Estimates, from a fitted model

For each compound: ML-estimated Poisson's ratio; ML-estimated shear modulus [GPa]; ML-estimated incompressibility [GPa]; ML-estimated Young's modulus [GPa]; ML-estimated point of fusion [kelvin]
Nb0.3Ta0.69Mn0.05Cr1.96, 0.33, 93, 240, 250, 2139
Ru6SnSiC4, 0.31, 97, 220, 247, 1708
Nb2Hf3C3N2, 0.21, 191, 280, 458, 3156
Mg2TiH2O5, 0.25, 64, 90, 164, 1385
Mg2BaNa2Ge2, 0.22, 20.9, 33, 48.4, 1073
Ca3Cs4F10, 0.28, 21.9, 43, 55, 1231
V0.7Nb0.3N1.06, 0.27, 156, 270, 393, 2509
TiAl2.8C0.2, 0.18, 90, 110, 215, 1704
W0.75Mo0.25C1.007, 0.19, 292, 390, 635, 3196
I24Si136, 0.23, 34.9, 56, 86, 1201
SiRu0.0203C0.9967B0.019, 0.18, 170, 200, 399, 2543
Hf0.02Nb0.98C0.87, 0.22, 183, 270, 438, 3391
Ce2B10Rh, 0.20, 131, 190, 321, 2577